Machine-learning estimates, not calculations

| compound | symmetry | system | functional | remark | result |
|---|---|---|---|---|---|
| monoclinic ZrO2 | - | Ga_Zr-P_O complex | estimated HSE06 | shallow levels aren't counted | location of ε(+6/+4) above the valence band edge 1.3 eV |
| Y3Al5O12 | Ia-3d | diffusing Re interstitials [+3], garnet | ML-predicted r2SCAN | - | kinetic barrier to long-range diffusion 1.44 eV |